Q: What does ML-r2SCAN give for TeNi3 (P63/mmc)?
A: The plasma energy ħω_p is 4.16 eV.

Task: estimate the ML-r2SCAN result for SrGaAu (Pnma).
Answer: plasma energy ħω_p 3.47 eV

Q: What does ML-r2SCAN give for Rb4SnP (P4/mmm)?
A: The plasma energy ħω_p is 1.61 eV.

Task: estimate the ML-r2SCAN result for Ni3Te4Al4 (Immm).
Answer: plasma energy ħω_p 2.63 eV

Q: What does ML-r2SCAN give for Sc5Sn (Cmcm)?
A: The plasma energy ħω_p is 2.04 eV.

Q: What does ML-r2SCAN give for Ni6SiAs (P3_1)?
A: The plasma energy ħω_p is 2.76 eV.

Q: What does ML-r2SCAN give for Hf6Sc3Pt10 (Pm)?
A: The plasma energy ħω_p is 2.81 eV.

Task: estimate the ML-r2SCAN result for CaMg3NiW (R-3m).
Answer: plasma energy ħω_p 3.39 eV